Surrogate-model predictions

According to ML-estimated r2SCAN+rVV10, NdSe(100) deposited on Hf2S(0001) has a work of separation of 2.1 J/m².
At the ML-estimated r2SCAN+rVV10 level, Im-3m Nb(111) on F-43m AlAs(100) (remark: this method failed a lab check: work of separation) shows a work of separation of 3.3 J/m².
At the ML-estimated r2SCAN+rVV10 level, P42/mnm MoO2(101) on Pnma YScO3(110) (remark: this method failed a lab check: work of separation) shows a work of separation of 2.4 J/m².
At the ML-estimated r2SCAN+rVV10 level, W2C(010) deposited on HfH2(112) shows a work of separation of 3.5 J/m².
According to ML-estimated r2SCAN+rVV10, SiTe2(10-10) deposited on Zn2V2O7(110) (remark: this method failed a lab check: work of separation) has a work of separation of 0.3 J/m².
According to ML-estimated r2SCAN+rVV10, Rh(100) deposited on Ba3TiS5(001) (remark: this method failed a lab check: work of separation) has a work of separation of 1.6 J/m².
At the ML-estimated r2SCAN+rVV10 level, Si3Ge(110) [diamond structure (100)] deposited on MgSc2S4(100) shows a work of separation of 1.5 J/m².
According to ML-estimated r2SCAN+rVV10, FeAl3Si2(001) deposited on NiAl(110) has a work of separation of 2.7 J/m².
At the ML-estimated r2SCAN+rVV10 level, Pd4Se(100) deposited on Na(111) shows a work of separation of 2 J/m².
According to ML-estimated r2SCAN+rVV10, LuMg(100) deposited on AuSn(0001) has a work of separation of 3.8 J/m².
According to ML-estimated r2SCAN+rVV10, BaZrO3(100) deposited on PbS(100) has a work of separation of 1.3 J/m².
At the ML-estimated r2SCAN+rVV10 level, TmAu(100) deposited on Nb3Pt(110) shows a work of separation of 3.8 J/m².